# Output of a DFT surrogate for real and hypothetical materials (not first-principles results)

crystal, space group, case, functional, remark, result
La₃GaSi (lanthanum gallium silicide), "Fmmm, #69", (011) slab, ML-r2SCAN meta-GGA, -, work function 2.68 eV
TbPSe, "Pnma, #62", -, ML-HSE06 hybrid DFT, 4f levels left out, predicted bandgap energy 0.52 eV
Sr(111)/LaAlO₃(112̄0) (rhombohedral perovskite type) stack, -, -, ML-r²SCAN+rVV10, this method failed a lab check, W_sep 1.03 J/m²
ordered PbZr₀.₇₅Ti₀.₂₅O₃, "P1, #1", -, ML-HSE06 hybrid DFT, -, predicted bandgap energy 3.96 eV